The numbers that follow are not calculations or measurements: all are machine-learned estimates of what the specified method would give. Some random noise has been added.

In surrogate r2SCAN+rVV10, the relaxed separation work (lower of the values for leaving the impurity on the film or on the substrate) associated with the Mo(110)/La2SiO5(-101) (X1 oxyorthosilicate structure) stack with O at a dose of 1.3e15 cm^-2 between the layers (remark: this method failed a lab check: a work of adhesion's change between two substrates) is 0.65 J/m2.
Surrogate r2SCAN predicts the interfacial work of separation (both surfaces relaxed, impurity retained by the one that binds it more strongly) for the Ti(0001)/Al-ended Ti2AlC(0001) (211 MAX structure) junction incorporating 8.9e14 atoms/cm² of O (remark: not checked against measurements) to be 1.4 J/m².
Surrogate r2SCAN puts the relaxed separation energy per unit area for the Sc(0001)-on-CrB-type VB(101) interface carrying 3.0 B atoms per square nanometre (remark: not checked against measurements) at 4.1 J/m2.
Surrogate r2SCAN puts the relaxed work of separation (impurity left on the energetically preferred surface) for the CuAu(101)/Co2Si-type Ni2Si(210) interface with an amount of P equivalent to 0.56 ML (remark: not checked against measurements) at about 1.40 J/m2.
Applied to the Nb(110)/rock salt-type HfN(110) boundary decorated with 1/3 ML of Cr (remark: this method has passed no lab check, and failed one on pairs that react), surrogate r2SCAN+rVV10 gives the work of separation (relaxed separated slabs minus the joined interface, per unit area, with the impurity on its preferred side) as 4.2 J/m2.
Our surrogate r2SCAN estimate of the relaxed separation work for rutile-type TiO2(100) coated with V(110), with O at 3.7 atoms per nm² at the boundary (remark: not checked against measurements) is about 2.3 J/m².
[surrogate r2SCAN] The separation energy per unit area (after relaxation, impurity kept on the side that minimizes the energy) for the Ag(001)/TaN(10-10) (tungsten carbide structure) boundary decorated with H at 6.5 atoms per nm² (remark: not checked against measurements) is 0.5 J/m2.
The impurity-modified work of separation obtained with surrogate r2SCAN for Ag(001)/ZrO2(101) (tetragonal zirconia structure) with a sheet density of 9.5e14 B atoms per cm² between film and substrate (remark: not checked against measurements) is 1.0 J/m².
Turning to Tl(0001) in contact with Si2N2O(110) (sinoite structure) across an interface containing Cl at 12.9 atoms per nm² (remark: not checked against measurements), the surrogate r2SCAN relaxed film-substrate work of separation amounts to about 0.3 J/m².
In the case of β-gallia-type Al2O3(100) covered first with 4.6 O atoms per square nanometre and then with In(101) (remark: this method failed a lab check: a work of adhesion's change between two substrates), the relaxed work of separation from surrogate r2SCAN+rVV10 is 0.9 J/m2.
For the relaxed separation energy per unit area of Ni(111) on bixbyite-type Y2O3(110) with a sheet density of 8.8e14 Cl atoms per cm² where the two meet (remark: this method failed a lab check: a work of adhesion's change between two substrates), surrogate r2SCAN+rVV10 yields 0.57 J/m².
Next is Au(111)/Ta-ended ε-Fe2N-type Ta2N(10-11) with 1.4e15 H atoms per square centimetre between film and substrate (remark: not checked against measurements), where surrogate r2SCAN puts the relaxed work of adhesion at about 0.9 J/m².
Within the surrogate r2SCAN+rVV10 approximation, the relaxed film-substrate work of separation for the Ta(110)/rock salt-type ZrN(001) stack with 5.7 atoms of N per square nanometre between the layers (remark: this method has passed no lab check, and failed one on pairs that react) takes the value 2.6 J/m².
Property: work of separation after relaxation; system: the Al(001)/corundum-type Al2O3(0001) boundary decorated with Ti at 1/2 monolayer coverage (remark: this method failed a lab check: a work of adhesion's change between two substrates); surrogate r2SCAN+rVV10 value: about 2.16 J/m2.
Here the work of separation after relaxation for the TiAl(101)/Ti-ended Mn5Si3-type Ti5Si3(0001) interface after the addition of F at an areal density of 9.4 nm^-2 (remark: not checked against measurements) is given by surrogate r2SCAN as about 1.1 J/m².
